## Fe₆Sc₅Ti(010) slab in Cmmm
ML-r2SCAN meta-GGA results
work function φ: 3.6 eV

## SrRh2Se4 in P21/m, (001) surface, from the bulk band edges
ML-HSE06 hybrid DFT results
ionisation energy: 3.0 eV

## Nb₂Os₂Zr(010) slab in Immm
ML-r2SCAN meta-GGA results
work function φ: 4.4 eV

## NiO₄Y₂ in I4/mmm, migration of the O vacancy, ion charge: -2, path: the easiest
ML-r²SCAN on a learned potential's paths results
E_m: 0.6 eV

## NaSe₃TlZn in C2
ML-r²SCAN+rVV10 results
isotope-pure κ_ph at T = 300 K, averaged over directions (BTE, r2SCAN): 1.0 W/m·K

## HHgO₅SbSi(110) slab in Pnma
ML-r2SCAN meta-GGA results
specific surface energy: 0.4 J m-2

## AgPdPt₆Zr₂(001) slab in C2/m
ML-GGA-PBEsol results
specific surface energy: 1.4 J m-2

## ordered HfGa₀.₅Al₀.₅ in P2₁/c, neutral Hf vacancy (V_Hf), Hf-rich conditions
ML-r2SCAN meta-GGA results
E_f: 3.0 eV

## AlInO₃ in P6₃/mmc, Mg substitutional on Al (Mg_Al), at the chemical potential limit most favorable to the defect
ML-r²SCAN with HSE06 band edges results
remark: further charges may be stable
ΔH_f (E_F = E_VBM + E_g/2): 0.8 eV

## Ge₂La₄O₇Se₃ in Pm, neutral Se vacancy (V_Se), Se-rich conditions
ML-r2SCAN meta-GGA results
E_f: 2.1 eV

## Bi₂Cr₂Sr in I4/mmm
ML-r2SCAN meta-GGA results
ħω_p: 2.8 eV

## F₄SeTe₂Y₄ in C2/m
ML-HSE06 hybrid DFT results
high-frequency dielectric constant: 6.3

## ClF₅Sc₂ in Cmmm
ML-r2SCAN meta-GGA results
predicted electronic band gap: 4.6 eV

## KIn2GaTe4 in I222, (010) surface
ML-r²SCAN+rVV10 results
ionisation energy: 5.1 eV

## Sr5Ca2Mg3Si5 in Pm, (001) surface
ML-r2SCAN meta-GGA results
specific surface energy: 0.6 J m-2

## BaMnNaO₆Sn(110) slab in F-43m
ML-r2SCAN meta-GGA results
specific surface energy: 0.9 J m-2